Properties predicted by machine learning for known or invented materials (not simulated directly):

Task: estimate the ML-r2SCAN with HSE06 band edges result for a Be monovacancy in BeAl₂GeAs₄ (I4̄2m) (remark: further charges may be stable).
Answer: (0/-) defect level above the top of the valence band 0.30 eV